This document contains no calculations or measurements, only machine-learned estimates of what each named method would give. Some random noise has been added.

Method: ML-r2SCAN; property: relaxed work of separation (cost per unit area of detaching the film, with the impurity on the more favourable face); structure: Tl(0001) on SiO2(001) (α-cristobalite structure) with an amount of C equivalent to 0.42 ML trapped beneath the film (remark: not checked against measurements); value: 0.25 J/m2.
Using ML-r2SCAN, we find that the impurity-modified work of separation for the Sb(0001)/WO2(111) (tugarinovite structure) stack with S impurities at 8.2e14 cm⁻² between the layers (remark: not checked against measurements) is 0.18 J/m2.
System: W(110) in contact with Pd2Si(10-11) (Fe2P structure) across an interface containing 4.7e14 atoms/cm² of B (remark: this method has passed no lab check, and failed one on pairs that react); functional: ML-r²SCAN+rVV10; relaxed film-substrate work of separation: 3.6 J/m2.
The ML-r²SCAN+rVV10 prediction for the relaxed film-substrate work of separation of Mo(110)/NbB(111) (CrB structure) with 3.9 atoms/nm² of S between film and substrate (remark: this method has passed no lab check, and failed one on pairs that react) is 2.30 J/m2.
The short answer is that the ML-r²SCAN+rVV10 impurity-modified work of separation for Sr-terminated SrSnO3(010) (orthorhombic perovskite structure) coated with Ru(0001), with Cr at 3/4 monolayer coverage at the boundary (remark: this method failed a lab check: a work of adhesion's change between two substrates) is about 2.2 J/m2.
Property: work of separation (relaxed separated slabs minus the joined interface, per unit area, with the impurity on its preferred side); system: a layer of In(101) on a substrate of HfO2(100) (polar orthorhombic hafnia structure) with 7.9 atoms of P per square nanometre sandwiched between them (remark: this method failed a lab check: a work of adhesion's change between two substrates); ML-r²SCAN+rVV10 value: about 0.71 J/m2.
If you need the work of separation for the Ag(111)/LaInO3(010) (orthorhombic perovskite structure) interface with 9.8 atoms of Si per square nanometre (remark: this method failed a lab check: a work of adhesion's change between two substrates), ML-r²SCAN+rVV10 gives about 1.2 J/m2.
Density functional theory with ML-r²SCAN+rVV10 puts the work of separation (relaxed separated slabs minus the joined interface, per unit area, with the impurity on its preferred side) for Rh(111) in contact with Ni2B(101) (CuAl2 structure) across an interface containing S at a dose of 8.6e14 cm^-2 (remark: this method has passed no lab check, and failed one on pairs that react) at 2.0 J/m2.
